Estimated by a model fitted to DFT

Formula  Method  Remark  Work of separation [J m-2]
film of rhombohedral Sb₂Te₂Se(0001) on tetragonal K₂PdCl₄(100)  ML-predicted r2SCAN+rVV10  -  0.16
film of cubic Nb₃Pt(111) on cubic LuS(100)  ML-predicted r2SCAN+rVV10  -  2.58
film of cubic ThN(111) on cubic YPt₃(111)  ML-predicted r2SCAN+rVV10  -  3.97
film of hexagonal NiSb(10-11) on fcc Cu(111)  ML-predicted r2SCAN+rVV10  -  2.47
film of tetragonal WSi₂(110) on hexagonal Co(10-10)  ML-predicted r2SCAN+rVV10  -  4.5
film of rhombohedral Ba₂BiSbO₆(0001) on 4H SiC(10-10)  ML-predicted r2SCAN+rVV10  -  2.14
film of orthorhombic Cu₂GeTe₃(010) on cubic VN(100)  ML-predicted r2SCAN+rVV10  -  0.66
film of hexagonal Zn(10-10) on monoclinic As₂Te₃(100)  ML-predicted r2SCAN+rVV10  this method failed a lab check: work of separation  0.36
Pm-3m ZrIr3(100) on P63/mmc AuSn(10-10)  ML-predicted r2SCAN+rVV10  -  3.2
film of CsCl-type ThTe(111) on tetragonal CuAl₂(110)  ML-predicted r2SCAN+rVV10  -  2.18
film of L21 Co₂FeAl(111) on orthorhombic PdSi(101)  ML-predicted r2SCAN+rVV10  -  4.07
film of orthorhombic CuTe(001) on tetragonal MgH₂(110)  ML-predicted r2SCAN+rVV10  this method failed a lab check: work of separation  0.17
film of hexagonal SrP(10-10) on orthorhombic Sb₂Se₃(100)  ML-predicted r2SCAN+rVV10  -  0.79
film of cubic YPt₃(110) on hexagonal Cd(10-10)  ML-predicted r2SCAN+rVV10  -  3.39
film of SiO₂(101) (I-42d) on β-TeO₃(0001)  ML-predicted r2SCAN+rVV10  -  3.17
film of rhombohedral Bi₄Se₃(0001) on orthorhombic Ir₃Si₄(100)  ML-predicted r2SCAN+rVV10  -  1.14
film of orthorhombic YGe(010) on hexagonal WSe₂(0001)  ML-predicted r2SCAN+rVV10  this method failed a lab check: work of separation  0.95
film of orthorhombic TiSi(110) on tetragonal Y₂BiO₂(101)  ML-predicted r2SCAN+rVV10  -  1.37
film of monoclinic GeS₂(001) on orthorhombic CaCl₂(100)  ML-predicted r2SCAN+rVV10  -  0.15
film of tetragonal AgGaSe₂(101) on cubic InAs(110)  ML-predicted r2SCAN+rVV10  -  0.6
film of hexagonal ZrB₂(10-11) on rhombohedral AgScO₂(01-12)  ML-predicted r2SCAN+rVV10  this method failed a lab check: work of separation  2.04
film of hexagonal Ti(0001) on hexagonal Ru(10-11)  ML-predicted r2SCAN+rVV10  -  6.38
Pm-3m MgAu(100) on P63/mmc Hf3Al3C5(0001)  ML-predicted r2SCAN+rVV10  -  2.69
film of hcp Er(0001) on hexagonal Be(10-10)  ML-predicted r2SCAN+rVV10  -  3.15